Surrogate-model predictions

With ML-predicted r²SCAN+rVV10, we obtain for the ScSi (111) [Cmcm]/La (100) [Fm-3m] interface a W_sep of 1.92 J/m2.

Calculations on the FeNi3 (100) [Pm-3m]/MgGeP2 (001) [I-42d] interface with ML-predicted r²SCAN+rVV10 (remark: this method failed a lab check: work of separation) yield a W_sep of 3.3 J/m2.